Surrogate-model predictions

## monoclinic HfO2, single Hf vacancy next to Se at a site normally held by O
estimated HSE06 results
remark: shallow levels aren't counted
transition level below conduction band (0/-2): 3.06 eV

## 4H-SiC, Ba_C-Si_C complex
ML-HSE06 results
remark: shallow levels aren't counted
+2/+1 thermodynamic level (from VBM): 1.07 eV

## β-Ga2O3, Mo on Ga's site next to P on Ga's site
ML-predicted HSE06 results
pair binding energy (Mo_Ga(+3) + P_Ga(+2) → Mo_Ga–P_Ga(+5)): -1.65 eV

## silicon, Au_Si-Mo_Si complex
surrogate HSE06 results
remark: shallow levels aren't counted
+1/0 ionization level above the VBM: 0.51 eV

## monoclinic ZrO<sub>2</sub>, pair made of a tin-for-zirconium substitution and interstitial vanadium
surrogate HSE06 results
remark: shallow levels aren't counted
E<sub>c</sub> − ε(0/−): 1.27 eV

## theta-Al2O3, P-on-Al substitution and substitutional Cl on the O site side by side
ML-estimated HSE06 results
fixed-charge binding energy for Cl_O(-1) + P_Al(-2) → Cl_O–P_Al(-3): 2.17 eV